{"compound": "Ni(111)/1L WSSe (S side down) contact", "method": "ML-r2SCAN+rVV10 with HSE06 band edges", "remark": "this method failed a lab check", "n-type Schottky barrier [eV]": 0.7}